Estimated by a model fitted to DFT

compound; space group; case; functional; result
monoclinic ZrO2; P21/c, monoclinic; Al_Zr-In_Zr complex; estimated hybrid DFT (HSE06); binding energy (positive if they attract) (between neutral defects) 1.53 eV
h-BN; P63/mmc; As on N's site next to O on N's site; estimated hybrid DFT (HSE06); binding energy (positive if they attract) (Fermi level at the valence band's top) -0.74 eV